Surrogate-model predictions

According to surrogate r2SCAN+rVV10, a film of Ti(0001) on Nb-terminated 211 MAX-type Nb2AlC(0001) (remark: this method has passed no lab check, and failed one on pairs that react) has a work of interfacial separation per unit area of 4.88 J/m².
According to surrogate r2SCAN+rVV10, a film of Rh(111) on tugarinovite-type MoO2(−101) (remark: this method has passed no lab check, and failed one on pairs that react) has a work of interfacial separation per unit area of 1.87 J/m².
According to surrogate r2SCAN+rVV10, a rhombohedral HgIn(01-12)/orthorhombic Ru4Si3(001) junction has an interface separation energy of 2.08 J/m².
At the surrogate r2SCAN+rVV10 level, a cubic CoSi2(110)/pyrochlore Bi2Ir2O7(100) junction shows an interface separation energy of 2.1 J/m².
According to surrogate r2SCAN+rVV10, an orthorhombic IrGe(101)/H-phase Ti2AlN(10-10) junction has an interface separation energy of 2.46 J/m².
At the surrogate r2SCAN+rVV10 level, a B2 NdZn(111)/rhombohedral CdCl2(0001) junction (remark: this method failed a lab check: work of separation) shows an interface separation energy of 0.99 J/m².
At the surrogate r2SCAN+rVV10 level, a tetragonal TiAl(001)/cubic SrO(100) junction (remark: this method failed a lab check: work of separation) shows an interface separation energy of 1.32 J/m².
According to surrogate r2SCAN+rVV10, a cubic SrHg(111)/rhombohedral BaTiO3(11-20) junction (remark: this method failed a lab check: work of separation) has an interface separation energy of 1.06 J/m².